Neural-network predictions for possibly hypothetical materials.

According to ML-r2SCAN, PTaO5 in P21/c has a valence-band hole effective mass of 5 m_e.
At the ML-r2SCAN+rVV10 level, C16H26At2CoN2O2 in P-1 shows a valence-band hole effective mass of 19 m_e.
According to ML-r2SCAN+rVV10, Li2B2O4(OH)4 in P21/c has a valence-band hole effective mass of 8 m_e.
At the ML-r2SCAN+rVV10 level, CH7FCuBr2O6 in Pnma shows a valence-band hole effective mass of 9 m_e.
According to ML-r2SCAN, K3CsZr3S8 in R-3m has a valence-band hole effective mass of 0.9 m_e.
At the ML-r2SCAN+rVV10 level, Na2SrCd2S4 in C2/m shows a valence-band hole effective mass of 1.2 m_e.
According to ML-r2SCAN+rVV10, Fr4RbTl2InCl12 in P63/mmc has a valence-band hole effective mass of 2.1 m_e.
According to ML-r2SCAN+rVV10, Cr4Cu3Ge2H6O22 in P21/c has a valence-band hole effective mass of 11 m_e.
According to ML-r2SCAN+rVV10, Ge16H14S4 in P21/c has a valence-band hole effective mass of 1.0 m_e.
According to ML-r2SCAN+rVV10, B19H16BrAs in C2/c has a valence-band hole effective mass of 10 m_e.
According to ML-r2SCAN+rVV10, C24H20O4AsRe in I-4 has a valence-band hole effective mass of 21 m_e.
At the ML-r2SCAN+rVV10 level, Sn2In3PaSe6 in C2/m shows a valence-band hole effective mass of 0.5 m_e.
At the ML-r2SCAN level, Ba3SiRuF14 in C2/m shows a valence-band hole effective mass of 35 m_e.
According to ML-r2SCAN, ZnBe7O8 in P3m1 has a valence-band hole effective mass of 2.2 m_e.
According to ML-r2SCAN+rVV10, Rb2YLaTe4 in P2/m has a valence-band hole effective mass of 0.7 m_e.
According to ML-r2SCAN, Ba4HfN4 in P-1 has a valence-band hole effective mass of 1.5 m_e.